YReO5 (space group I-4)
functional: ML-PBE0
estimated band gap: 4.8 eV

KBaSb (space group I41/a)
functional: ML-r²SCAN+rVV10
shear modulus: 9 GPa